monoclinic BaZnSb₂O₅ (space group C2/c, No. 15), temp. 300 K by ML-DFT-r2SCAN => median free path (heat carriers) 12 nm
triclinic Ca₃MgFe₂(CF₃)₆ (space group P1̄, No. 2), temp. 300 K by ML-r2SCAN+U => median free path (heat carriers) 10 nm
trigonal Ca₃Ga₃NbSi₂O₁₄ (CNGS) (space group P321, No. 150), temp. 300 K by ML-DFT-r2SCAN => median free path (heat carriers) 1.5 nm
Cu7InCr8O32 (space group P-1), at 300 K by ML-r2SCAN+U => median free path (heat carriers) 15 nm
Ga6Hg6Se13S2 (space group P2/c), at 300 K by ML-r2SCAN+rVV10 => median free path (heat carriers) 12 nm
triclinic C₁₅H₂₆O₃S (space group P1, No. 1), temp. 300 K by ML-r2SCAN+U => median free path (heat carriers) 10 nm
Sr2AlSbO6 (space group P21/c), at 300 K by ML-DFT-r2SCAN => median free path (heat carriers) 9 nm
RbSbO4 (space group P212121), at 300 K by ML-r2SCAN+rVV10 => median free path (heat carriers) 7 nm
Ac2FeIrO8 (space group P-1), at 300 K by ML-DFT-r2SCAN => median free path (heat carriers) 30 nm
cubic Rb₂CuPuO₆ (space group Fm3̄m, No. 225), temp. 300 K by ML-DFT-r2SCAN => median free path (heat carriers) 16 nm
monoclinic LiCaMgGeN₃ (space group C2/m, No. 12), temp. 300 K by ML-DFT-r2SCAN => median free path (heat carriers) 23 nm
cubic Sr₄Al₄Cl₅F₁₅ (space group Pn3̄m, No. 224), temp. 300 K by ML-DFT-r2SCAN => median free path (heat carriers) 8 nm